Rough figures, taken from calculations and perturbed at random

When Re at the Mo position in 2H-MoS$_2$ (P6$_3$/mmc, no. 194) is calculated with approximate HSE (remark: the donor level of Re_Mo is probably too deep), the (+1/0) charge transition level below the CBM is 0.6 eV.

We ran approximate HSE on a complex of a Si vacancy and an interstitial O atom in 4H-SiC (remark: v_Si–O_i(0) can rearrange into a lower defect; v_Si–O_i can rearrange into a lower defect) and found that its (+1/0) charge transition level below the CBM is 2.57 eV.

We ran approximate HSE on a complex of C on a lattice site and an interstitial F atom in Ge and found that its (+1/-1) charge transition level below the CBM is 0.45 eV.

We ran approximate HSE on a complex of Hf at the Ga position and Sn at the Ga position in beta-Ga$_2$O$_3$ (C2/m, no. 12) (remark: at or just beyond a band edge in HSE06) and found that its (+2/0) charge transition level below the CBM is 0.21 eV.

When Zn on Al's site next to interstitial H in alpha-Al2O3 (R-3c) is calculated with approximate HSE, the (+2/+1) charge transition level below the CBM is 7.88 eV.